Estimated by a model fitted to DFT

{"formula": "I4/m Ti5Se4(100) on Fm-3m Au(100)", "xc": "surrogate r2SCAN+rVV10", "work of separation [J m⁻²]": 1.29}
{"formula": "Ru(10-11) [P6₃/mmc]/HfIr₃(111) [Pm-3m]", "xc": "surrogate r2SCAN+rVV10", "work of separation [J m⁻²]": 5.85}
{"formula": "Pt(111) in contact with ZnWO₄(010)", "xc": "surrogate r2SCAN+rVV10", "remark": "this method failed a lab check: a work of adhesion's change between two substrates", "work of separation [J m⁻²]": 0.82}
{"formula": "P63/mmc Os(0001) on Pm-3m ScAl3(111)", "xc": "surrogate r2SCAN+rVV10", "work of separation [J m⁻²]": 4.33}
{"formula": "Al(110) [Fm-3m]/TbAs(100) [Fm-3m]", "xc": "surrogate r2SCAN+rVV10", "work of separation [J m⁻²]": 1.15}
{"formula": "SrGa₄(103) [I4/mmm]/AlO₂H(100) [Pnma]", "xc": "surrogate r2SCAN+rVV10", "remark": "this method failed a lab check: work of separation", "work of separation [J m⁻²]": 0.37}
{"formula": "Fm-3m Ni(100) on Fm-3m Na2S(110)", "xc": "surrogate r2SCAN+rVV10", "remark": "this method failed a lab check: work of separation", "work of separation [J m⁻²]": 1.36}
{"formula": "TaRu(111) [P4/mmm]/ZrN(100) [Fm-3m]", "xc": "surrogate r2SCAN+rVV10", "work of separation [J m⁻²]": 3.05}
{"formula": "MgTe₂(100) [Pa-3]/Ba₄As₂O(001) [I4/mmm]", "xc": "surrogate r2SCAN+rVV10", "work of separation [J m⁻²]": 1.53}
{"formula": "P42/mnm TaO2(110) on R-3m Sb2Te3(0001)", "xc": "surrogate r2SCAN+rVV10", "remark": "this method failed a lab check: work of separation", "work of separation [J m⁻²]": 0.6}
{"formula": "Zr₂InN(0001) [P6₃/mmc]/Ba₂CaWO₆(101) [I4/m]", "xc": "surrogate r2SCAN+rVV10", "remark": "this method failed a lab check: work of separation", "work of separation [J m⁻²]": 0.78}
{"formula": "W₅Si₃(101) [I4/mcm]/Co(10-11) [P6₃/mmc]", "xc": "surrogate r2SCAN+rVV10", "work of separation [J m⁻²]": 4.69}